ML-DFT-HSE06 gives Bi2GeO8SnTe2 (P4_2/mbc) a predicted band gap of 1.56 eV.
ML-DFT-r2SCAN gives crystalline Al3W on amorphous Al2O3 (remark: a learned potential made the glass; this method failed a lab check) an effective metal work function of 3.78 eV.
ML-DFT-r2SCAN gives Ca2U2GaB8Ru2 (Cm) an elastic shear modulus of 98 GPa.
ML-DFT-r2SCAN predicts that Au4FeGe4SiSr4 (R-3m) has a formation energy of -0.59 eV per atom.
ML-r²SCAN with HSE06's shift gives amorphous Zr84Hf16 oxynitride with 43% N (remark: a learned potential made the glass; this method failed a lab check) a predicted Tauc-plot optical bandgap of 3.11 eV.
ML-r²SCAN+rVV10 with HSE06 band edges predicts that monolayer ZrNCl contacted by Fe(110) (remark: this method failed a lab check) has an n-type Schottky barrier height of 0.07 eV.
ML-DFT-HSE06 gives BiGaO8Sb2 (C2/c) an electronic dielectric constant of 4.42.
ML-DFT-r2SCAN predicts that Bi2CoO5 (P2_1/c) has an effective mass of holes of 4.0 m₀.
ML-r²SCAN+rVV10 predicts that K2MgP2Zn (Ibam) (remark: without LO-TO splitting) has a highest phonon wavenumber at q = 0 (without LO–TO splitting) of 336 cm-1.
ML-DFT-HSE06 gives chromium on the mercury site in HgMoSe4W (P2_1/m) (remark: further charges may be stable) a (0/−1) level relative to the valence band maximum of 0.97 eV.
ML-DFT-r2SCAN gives Pt2ScZr (Cmcm) a predicted band gap of 0.00 eV.
ML-DFT-r2SCAN gives Pt5Ga3 on InGaP2(001) an interface energy of 0.49 J/m^2.
ML-DFT-r2SCAN gives Sr0.43Mg0.37Ta0.2O0.76N0.36 glass (remark: a learned potential made the glass) a formation energy per atom (ΔE_f) of -2.30 eV per atom.
ML-r²SCAN+rVV10 with HSE06 band edges gives monolayer α-In2Se3 (tetrahedral In down) contacted by TiTe2 (remark: this method failed a lab check) an n-type Schottky barrier height of 1.00 eV.
ML-r²SCAN+rVV10 gives Tl2ZnCl4 (P21212) a predicted band gap of 3.98 eV.
ML-r²SCAN+rVV10 with HSE06 band edges predicts that Fm-3m NaBr(100) on an I4_1/a BaWO4(112) substrate has a hole barrier from NaBr into BaWO4 of 1.17 eV.